According to ML-r2SCAN+rVV10, a two-layer TaCaTe2 slab (remark: this method failed a lab check) has a reversible work of separation per unit interface area of 0.380 J m-2.
According to ML-DFT (r2SCAN), TaMn3Fe12 (space group P4/mmm) has a predicted bandgap energy of 0.00 eV.